Estimated by a model fitted to DFT

V_O-Cd_Hf in ferroelectric orthorhombic hafnium dioxide was studied in surrogate HSE06, where its pair binding energy (neutral defects, > 0 is attractive) equals 7.12 eV.
Within ML-r2SCAN, migration of the Sn_Si–V_Si pair in SiC (silicon carbide) [P6_3mc] (4H, singly negative) is found to have a migration barrier of 3.75 eV.
Within ML-predicted HSE06, Fe_i-F_O in alpha-aluminium oxide [R-3c] is found to have a pair binding energy (neutral defects, > 0 is attractive) of 1.09 eV.